These calculated values have been blurred a little, so none is exact.

When CsAgO(110) deposited on PtS2(0001) is treated with approximate r2SCAN+rVV10 with HSE06 band edges, the conduction-band edge of the film above that of the substrate is 2.11 eV.
Applied to I41/amd LuVO4(100) on P21/m V2O5(001), approximate r2SCAN+rVV10 with HSE06 band edges gives the conduction-band edge of the film above that of the substrate as 3.24 eV.
Approximate r2SCAN+rVV10 with HSE06 band edges puts the conduction-band edge of the film above that of the substrate for TlBiTe2(10-14) deposited on SnO2(100) at 0.2 eV.
Next is I-42d SiO2(100) on Pm-3m ScF3(110), where approximate r2SCAN+rVV10 with HSE06 band edges puts the conduction-band edge of the film above that of the substrate at 1.2 eV.
The short answer is that the approximate r2SCAN+rVV10 with HSE06 band edges conduction-band edge of the film above that of the substrate for Sr3Ti2O7(001) deposited on Zn2SnO4(001) [spinel (100)] is 0.9 eV.
Next is trigonal Si3N4(10-10) deposited on MgSe(100), where approximate r2SCAN+rVV10 with HSE06 band edges puts the conduction-band edge of the film above that of the substrate at about 1.20 eV.
Using approximate r2SCAN+rVV10 with HSE06 band edges, we find that the conduction-band edge of the film above that of the substrate for R-3m CdCN2(11-20) on Fm-3m Na2S(110) is 0.01 eV.
According to approximate r2SCAN+rVV10 with HSE06 band edges, the conduction-band edge of the film above that of the substrate for tetragonal PbTiO3(100) deposited on hexagonal CdSe(0001)A equals about 0.30 eV.
The conduction-band edge of the film above that of the substrate for I-42m Cu2CdSnTe4(001) on Fm-3m MgO(100), according to approximate r2SCAN+rVV10 with HSE06 band edges, is about -4.47 eV.
For Sr3GeO(010) deposited on triclinic HfZrO4(001) [baddeleyite (001)], the approximate r2SCAN+rVV10 with HSE06 band edges conduction-band edge of the film above that of the substrate is about 0.28 eV.
As for InP(110) deposited on tetragonal BaTiO3(100), the conduction-band edge of the film above that of the substrate with approximate r2SCAN+rVV10 with HSE06 band edges comes out at about -0.25 eV.
The conduction-band edge of the film above that of the substrate that approximate r2SCAN+rVV10 with HSE06 band edges assigns to SiC(110) (F-43m) deposited on KBr(110) is about -0.85 eV.
Using approximate r2SCAN+rVV10 with HSE06 band edges, we find that the conduction-band edge of the film above that of the substrate for Sr3P2O8(0001) deposited on CoF2(101) is about 4.73 eV.
The approximate r2SCAN+rVV10 with HSE06 band edges prediction for the conduction-band edge of the film above that of the substrate of trigonal GeO2(10-10) deposited on ferroelectric orthorhombic ZrO2(210) is -1.09 eV.
If you need the conduction-band edge of the film above that of the substrate for GaSb(100) deposited on SnO(001), approximate r2SCAN+rVV10 with HSE06 band edges gives 1.25 eV.
If approximate r2SCAN+rVV10 with HSE06 band edges is used for AlInP2(100) [zincblende (110)] deposited on ZnSe(110), the resulting conduction-band edge of the film above that of the substrate is about 0.29 eV.
